# Values estimated by a neural network for possibly hypothetical materials

[ML-DFT-r2SCAN] Bi4Au3O12 [Im-3] (remark: probably metallic, and in good metals electrons carry most of the heat): κ_min = 0.86 W/(m·K)
[ML-r2SCAN+rVV10] BaAl3Ni3Se11 [C2]: κ_min = 0.495 W/(m·K)
[ML-DFT-r2SCAN] CeIrIn [P-62m] (remark: probably metallic, and in good metals electrons carry most of the heat): κ_min = 0.524 W/(m·K)
[ML-r2SCAN+rVV10] Ca3ScTe4 [No. 65] (remark: probably metallic, and in good metals electrons carry most of the heat): κ_min = 0.541 W/(m·K)
[ML-DFT-r2SCAN] Rh4Ge [No. 87] (remark: probably metallic, and in good metals electrons carry most of the heat): κ_min = 1.10 W/(m·K)
[ML-DFT-r2SCAN] ZrPd2Cu [No. 139] (remark: probably metallic, and in good metals electrons carry most of the heat): κ_min = 0.91 W/(m·K)
[ML-DFT-r2SCAN] Mg2RuRhZn [No. 8] (remark: probably metallic, and in good metals electrons carry most of the heat): κ_min = 0.95 W/(m·K)
[ML-DFT-r2SCAN] KLiBiTaO5 [No. 129]: κ_min = 0.90 W/(m·K)
[ML-DFT-r2SCAN] PoTe2O5 [No. 14]: κ_min = 0.563 W/(m·K)
[ML-DFT-r2SCAN] BaMgZn2F8 [No. 65]: κ_min = 0.98 W/(m·K)
[ML-DFT-r2SCAN] SrSb2Te4 [No. 11]: κ_min = 0.303 W/(m·K)
[ML-DFT-r2SCAN] YWN3 [No. 33]: κ_min = 1.30 W/(m·K)